Machine-learning estimates, not calculations

| crystal | symmetry | system | method | remark | result |
|---|---|---|---|---|---|
| monoclinic ZrO2 | P21/c | first-neighbour pair formed by Sr on the Zr sublattice and one Ba atom in place of a host Zr atom | surrogate HSE06 | shallow levels aren't counted | transition level for -2/-4 relative to the VBM 2.21 eV |
| 4H-SiC | P63mc | Mg on Si's site next to S on Si's site | ML-HSE06 | shallow levels aren't counted | +1/0 thermodynamic level (from VBM) 0.4 eV |
| wurtzite BeO | - | I_O-V_O complex | ML-HSE06 | shallow levels aren't counted | transition level for -1/-3 relative to the VBM 8.33 eV |
| beta-Si3N4 | - | nearest-neighbour pair of Li at a site normally held by Si and substitutional B on the Si site | surrogate HSE06 | shallow levels aren't counted | location of ε(-1/-2) above the valence band edge 1.72 eV |